Surrogate-model predictions for known or invented materials (not simulated directly)

We ran ML-r2SCAN+rVV10 shifted to the HSE06 gap on ZrScTl5SnSe5S4 in Cmcm and found that its long-wavelength refractive index is 3.10.

When GaHfF$_5$ in C2/c, No. 15 is calculated with ML-r2SCAN+U shifted to the HSE06 gap, the long-wavelength refractive index is 1.597.

We ran ML-r2SCAN shifted to the HSE06 gap on BaTaReO$_7$ in R$\bar{3}$, No. 148 and found that its long-wavelength refractive index is 2.04.

We ran ML-r2SCAN shifted to the HSE06 gap on Ca$_2$MnO(PO$_4$)$_2$ in Cc, No. 9 and found that its long-wavelength refractive index is 1.85.

We ran ML-r2SCAN+rVV10 shifted to the HSE06 gap on KNaTlGaSb$_2$ in P$\bar{1}$, No. 2 and found that its long-wavelength refractive index is 3.59.

We ran ML-r2SCAN+U shifted to the HSE06 gap on RbMoF4 in P-1 and found that its long-wavelength refractive index is 1.555.

When MgSn$_2$O$_2$(PO$_4$)$_2$ in Fdd2, No. 43 is calculated with ML-r2SCAN shifted to the HSE06 gap, the long-wavelength refractive index is 1.70.

We ran ML-r2SCAN+U shifted to the HSE06 gap on TaMoF$_6$ in Fm$\bar{3}$m, No. 225 and found that its long-wavelength refractive index is 1.552.

When orthorhombic CsZn2PuO5 in Immm, No. 71 is calculated with ML-r2SCAN shifted to the HSE06 gap, the long-wavelength refractive index is 2.04.

We ran ML-r2SCAN+rVV10 shifted to the HSE06 gap on ordered NpOCl$_{0.5}$Br$_{0.5}$ in P4mm, No. 99 and found that its long-wavelength refractive index is 2.18.

When ordered InSb$_{0.5}$P$_{0.5}$ in I$\bar{4}$2d, No. 122 is calculated with ML-r2SCAN+rVV10 shifted to the HSE06 gap, the long-wavelength refractive index is 3.42.

When Ba2Sr6CeSn7O24 in P-1 is calculated with ML-r2SCAN shifted to the HSE06 gap, the long-wavelength refractive index is 1.95.

When K$_2$AlZnOsS$_6$ in P1, No. 1 is calculated with ML-r2SCAN shifted to the HSE06 gap, the long-wavelength refractive index is 2.42.

We ran ML-r2SCAN+rVV10 shifted to the HSE06 gap on Cs$_2$TlGe$_2$F$_7$ in C2/m, No. 12 and found that its long-wavelength refractive index is 1.69.

When Tl$_4$Cd$_2$In$_5$AgTe$_{12}$ in Cmm2, No. 35 is calculated with ML-r2SCAN shifted to the HSE06 gap, the long-wavelength refractive index is 3.13.

When NiP$_2$ (nickel diphosphide) in C2/c, No. 15 is calculated with ML-r2SCAN shifted to the HSE06 gap, the long-wavelength refractive index is 4.10.

When C$_{34}$H$_{32}$CoN$_6$O$_6$ in P$\bar{1}$, No. 2 is calculated with ML-r2SCAN shifted to the HSE06 gap, the long-wavelength refractive index is 1.74.

When Tb2MgS4 in I-42d is calculated with ML-r2SCAN shifted to the HSE06 gap, the long-wavelength refractive index is 2.56.

When C$_6$H$_{22}$Cl$_4$As$_2$Sn in P$\bar{1}$, No. 2 is calculated with ML-r2SCAN+rVV10 shifted to the HSE06 gap, the long-wavelength refractive index is 1.78.

We ran ML-r2SCAN shifted to the HSE06 gap on YGa$_2$PoRh$_6$ClO$_{15}$ in Pnma, No. 62 and found that its long-wavelength refractive index is 2.56.

When BaBr$_3$ in P$\bar{3}$m1, No. 164 is calculated with ML-r2SCAN+rVV10 shifted to the HSE06 gap, the long-wavelength refractive index is 2.07.

We ran ML-r2SCAN shifted to the HSE06 gap on SrZn$_7$W$_3$O$_{13}$ in P321, No. 150 and found that its long-wavelength refractive index is 2.28.

When GeFeTeO$_6$ in P4$_2$nm, No. 102 is calculated with ML-r2SCAN+U shifted to the HSE06 gap, the long-wavelength refractive index is 2.10.

When C14H14N4S2 in P21/c is calculated with ML-r2SCAN+rVV10 shifted to the HSE06 gap, the long-wavelength refractive index is 1.89.